Surrogate-model predictions

Q: What does ML-predicted HSE06 give for the Mo-H pair (Mo(Hf)–H(i)) in o-HfO2 in Pca21, orthorhombic (remark: shallow levels aren't counted)?
A: The charge-state transition level (-1/-2) referenced to the VBM is 4.66 eV.

Task: estimate the estimated HSE06 result for the Sr-H pair (Sr(Al)–H(i)) in w-AlN.
Answer: association energy ((Sr(Al)–H(i))^-2 from Sr(Al)^-1 + H(i)^-1, positive means attraction) -0.23 eV

Task: estimate the surrogate HSE06 result for interstitial P diffusion in TiO2 in I41/amd, tetragonal (anatase, charge state +3).
Answer: migration barrier 1.88 eV

Task: estimate the ML-predicted HSE06 result for the Ag-Te pair (Ag(Hf)–Te(O)) in ZrHfO4 in Pc, monoclinic (an ordered alloy) (remark: shallow levels aren't counted).
Answer: charge-state transition level (-1/-3) referenced to the VBM 2.68 eV

Task: estimate the ML-estimated HSE06 result for Ta migration by the interstitial mechanism in ZnSe in F-43m (zinc-blende, charge +4).
Answer: migration barrier 1.63 eV

Task: estimate the estimated HSE06 result for the Ti-Li pair (Ti(Ga)–Li(i)) in beta-Ga2O3.
Answer: association energy ((Ti(Ga)–Li(i))^+1 from Ti(Ga)^0 + Li(i)^+1, positive means attraction) 0.03 eV

Task: estimate the ML-predicted HSE06 result for the Y-Zn pair (Y(Si)–Zn(Si)) in ZrSiO4 in I41/amd, tetragonal.
Answer: association energy ((Y(Si)–Zn(Si))^0 from Y(Si)^0 + Zn(Si)^0, positive means attraction) 0.77 eV

Task: estimate the ML-HSE06 result for the Cl-Sb pair (Cl(N)–Sb(Ga)) in hexagonal GaN.
Answer: association energy ((Cl(N)–Sb(Ga))^+1 from Cl(N)^0 + Sb(Ga)^+2 + e⁻, positive means attraction) 0.71 eV

Task: estimate the ML-predicted HSE06 result for Be on Ge's site next to Ga on Ge's site in diamond-cubic Ge in Fd-3m.
Answer: association energy ((Be(Ge)–Ga(Ge))^-3 from Be(Ge)^-2 + Ga(Ge)^-1, positive means attraction) -0.84 eV

Task: estimate the ML-estimated HSE06 result for the P-Ti pair (P(N)–Ti(Si)) in sinoite (Si2N2O) (remark: shallow levels aren't counted).
Answer: charge-state transition level (0/-1) referenced to the VBM 4.33 eV

Q: What does ML-r2SCAN give for interstitial N diffusion in Al2O3 in R-3c, rhombohedral (corundum, charge state -1)?
A: The migration barrier is 1.8 eV.

Task: estimate the ML-predicted HSE06 result for the Ta-N pair (Ta(Zn)–N(i)) in zinc-blende ZnS (remark: shallow levels aren't counted).
Answer: charge-state transition level (+1/0) referenced to the VBM 0.76 eV

Q: What does ML-predicted HSE06 give for the Cl-F pair (Cl(O)–F(O)) in rhombohedral perovskite AlLaO3 (remark: shallow levels aren't counted)?
A: The charge-state transition level (+2/0) under the CBM is 0.05 eV.

Q: What does estimated HSE06 give for the Mo-Li pair (Mo(W)–Li(i)) in 2H-WS2 in P63/mmc, hexagonal?
A: The association energy ((Mo(W)–Li(i))^+1 from Mo(W)^0 + Li(i)^+1, positive means attraction) is -0.12 eV.

Q: What does ML-r2SCAN give for Te migration by the vacancy mechanism in SnO in P4/nmm (tetragonal, on O's site, paired with a vacancy of O, charge 0)?
A: The migration barrier is 2.76 eV.

Task: estimate the ML-predicted HSE06 result for Na on Mg's site next to Te on O's site in MgO in Fm-3m.
Answer: association energy ((Na(Mg)–Te(O))^-1 from Na(Mg)^-1 + Te(O)^0, positive means attraction) 0.19 eV

Q: What does surrogate HSE06 give for Nb on Al's site next to P on Al's site in zinc-blende AlAs in F-43m (remark: shallow levels aren't counted)?
A: The charge-state transition level (+3/+2) referenced to the VBM is 0.37 eV.

Q: What does ML-predicted HSE06 give for the Li-Si pair (Li(Zr)–Si(Zr)) in baddeleyite (ZrO2) (remark: shallow levels aren't counted)?
A: The charge-state transition level (0/-1) referenced to the VBM is 1.08 eV.

Q: What does estimated r2SCAN give for Au migration by the interstitial mechanism in YOF in R-3m (rhombohedral, charge +2)?
A: The migration barrier is 1.55 eV.

Task: estimate the ML-HSE06 result for the Fe-Fe pair (Fe(i)–Fe(i)) in 4H-SiC (remark: shallow levels aren't counted).
Answer: charge-state transition level (+1/0) referenced to the VBM 2.16 eV

Task: estimate the surrogate HSE06 result for the C-O pair (C(Si)–O(Si)) in α-quartz SiO2 in P3221, trigonal (remark: shallow levels aren't counted).
Answer: charge-state transition level (+1/0) referenced to the VBM 2.27 eV

Q: What does ML-estimated HSE06 give for the Si-vacancy pair (Si(Ga)–Vac(O)) in ZnGaInO4 in P2/m, monoclinic (an ordered alloy) (remark: shallow levels aren't counted)?
A: The charge-state transition level (+3/+1) referenced to the VBM is 2.45 eV.

Task: estimate the ML-estimated HSE06 result for the Ca-Zn pair (Ca(In)–Zn(In)) in bixbyite In2O3 (remark: shallow levels aren't counted).
Answer: charge-state transition level (+1/0) referenced to the VBM 0.61 eV

Task: estimate the estimated HSE06 result for the Ga-vacancy pair (Ga(La)–Vac(La)) in hexagonal La2O3.
Answer: association energy ((Ga(La)–Vac(La))^-5 from Ga(La)^-2 + Vac(La)^-3, positive means attraction) -0.39 eV

Q: What does estimated HSE06 give for the Cd-Sb pair (Cd(Ga)–Sb(In)) in CuAu-I ordered GaInAs2 (an ordered alloy)?
A: The association energy (EF at midgap, positive means attraction) is 0.52 eV.

Q: What does ML-HSE06 give for the Te-W pair (Te(P)–W(Ga)) in zinc-blende GaP in F-43m, cubic?
A: The association energy (EF at the CBM, positive means attraction) is 0.85 eV.

Task: estimate the ML-predicted HSE06 result for O on C's site next to interstitial Cl in C in Fd-3m (remark: shallow levels aren't counted).
Answer: charge-state transition level (0/-1) referenced to the VBM 3.28 eV

Q: What does ML-HSE06 give for the K-Zn pair (K(Ga)–Zn(Ga)) in zinc-blende GaAs in F-43m, cubic (remark: shallow levels aren't counted)?
A: The charge-state transition level (-2/-3) referenced to the VBM is 0.95 eV.

Q: What does ML-estimated HSE06 give for the Na-vacancy pair (Na(Ge)–Vac(O)) in rutile GeO2 in P42/mnm, tetragonal?
A: The association energy ((Na(Ge)–Vac(O))^-1 from Na(Ge)^-3 + Vac(O)^+2, positive means attraction) is 3.42 eV.

Q: What does ML-estimated HSE06 give for the Cl-O pair (Cl(S)–O(S)) in molybdenite (MoS2) in P63/mmc, hexagonal?
A: The association energy ((Cl(S)–O(S))^0 from Cl(S)^0 + O(S)^0, positive means attraction) is 0.17 eV.

Q: What does ML-estimated r2SCAN give for N migration by the interstitial mechanism in InP in F-43m (zinc-blende, charge +2)?
A: The migration barrier is 1.5 eV.

Q: What does ML-estimated r2SCAN give for interstitial W diffusion in HfSiO4 in I41/amd, tetragonal (zircon-type, charge state 0)?
A: The migration barrier is 1.17 eV.